Estimates for ideal, clean interfaces

Formula; Method; Remark; Interfacial work of separation [J/m²]
film of Hf2Te(001) on Rb2HgO2(001); surrogate r²SCAN+rVV10; this method failed a lab check: work of separation; 0.21
film of Mo(110) on Ga4GeO8(20-1); surrogate r²SCAN+rVV10; this method failed a lab check: work of separation; 1.13
film of YB4(110) on Sn(110); surrogate r²SCAN+rVV10; -; 2.46
film of Nb3Au(100) on Sr2Si(001); surrogate r²SCAN+rVV10; this method failed a lab check: work of separation; 1.97
film of Fe3C(110) on PaN(111); surrogate r²SCAN+rVV10; -; 4
film of W2C(010) on MgCu2(110); surrogate r²SCAN+rVV10; -; 3.83
film of ScRh3(111) on Co2FeGa(100); surrogate r²SCAN+rVV10; -; 4.31
film of Hf(0001) on AgInSe2(103); surrogate r²SCAN+rVV10; this method failed a lab check: work of separation; 2.72